Within an ML model of a dielectric-dependent hybrid + SOC, the β-Al0.25In0.25Ga1.5O3–β-Ga0.5Al1.5O3 heterointerface on β-Al0.25In0.5Ga1.25O3(010) (remark: this method failed a lab check) is found to have an electron barrier from the first layer into the second of 1.3 eV. Within ML-r2SCAN meta-GGA, non-crystalline Si0.9Zr0.06B0.04O1.98 (remark: a learned potential made the glass) is found to have a static dielectric constant of 4.1.